Values estimated by a neural network for known or invented materials (not calculations):

Pb$_{2}$UO$_{2}$(BO$_{3}$) in Cmcm, (112) facet / ML-r2SCAN+U / surface energy: 0.57 J/m2
P-3m1 MgAl2C2(10-11) on I-42d ZnGeAs2(101) / ML-r2SCAN+rVV10 (remark: this method failed a lab check) / work of separation: 0.87 J/m²
Y$_{15}$Si$_{4}$SnB$_{12}$ in C2/m / ML-r²SCAN / shear modulus: 62 GPa
anti-Ruddlesden-Popper Na$_{4}$OI$_{2}$(001) on top of hexagonal CuI(10$\bar{1}$0) / ML-r2SCAN+rVV10 (remark: this method failed a lab check) / work of separation: 0.21 J/m²
Zr$_{3}$Te$_{7}$ in I$\bar{4}$m2 / ML-r2SCAN+rVV10 / predicted band gap: 0.00 eV
YMgCu$_{2}$Si$_{2}$ in P2$_{1}$/m / ML-r²SCAN / predicted band gap: 0.00 eV
Zn$_{2}$GaV$_{3}$O$_{11}$ in P$\bar{1}$ / ML-HSE06 / predicted band gap: 4.17 eV
perovskite GdNiO$_{3}$(121) surface in Pnma / ML-r²SCAN / work function: 5.80 eV
TaGe$_{2}$/InAs(110) metal-semiconductor junction / ML-r2SCAN with HSE06 band edges (remark: this method failed a lab check) / electron barrier: -0.46 eV
Zn0.4375Cd0.5625Se/In0.5Al0.375Ga0.125As on Zn0.5Cd0.5Se(001) / ML-HSE06 + SOC (remark: this method failed a lab check) / electron barrier from the first layer into the second: 0.21 eV
Sr$_{3}$Cr$_{7}$Ni$_{16}$Ir$_{7}$ in I4/mmm / ML-r²SCAN / plasma frequency: 2.14 eV
P-3m1 La2O3(01-11) on I-4 InPS4(100) / ML-r2SCAN+rVV10 with HSE06 band edges / valence offset (film less substrate): 0.39 eV
Sc2WO6 in P42/mnm, Zr on Sc's site / ML-r2SCAN with HSE06 band edges (remark: further charges may be stable) / transition level above valence band (+1/0): 3.16 eV
CaO$_{2}$ in Pa$\bar{3}$, N$_{\mathrm{O}}$ center / ML-r2SCAN with HSE06 band edges (remark: further charges may be stable) / transition level above valence band (+1/0): 1.53 eV
Tl2PbBaF6 in Fm-3m / ML-HSE06 / predicted band gap: 4.56 eV
PbHfO3/SrHf0.75Ti0.25O3 on PrScO3(001) / an ML model of a dielectric-dependent hybrid + SOC (remark: this method failed a lab check) / hole barrier from the first layer into the second: 1.12 eV